Machine-learning estimates for known or invented materials (not simulated directly).

Fm-3m Ag(111) on P63/mmc CaIn2P2(0001) by ML-r²SCAN+rVV10 → interface dipole -0.01 eV
a-Si₀.₄₈In₀.₃₅Zn₀.₁₇O₁.₆₅₅ by ML-r²SCAN with HSE06's shift (remark: a learned potential made the glass; this method failed a lab check) → refractive index at 633 nm 1.753
C7H4Na2O6Ta (P-1) by ML-r²SCAN+rVV10 → universal anisotropy index 3.5
CaLa₂Pt₄Ga₃ (P4̄m2, tetragonal) by ML-DFT-r2SCAN → reflectance (dip in reflectance) 37.6 %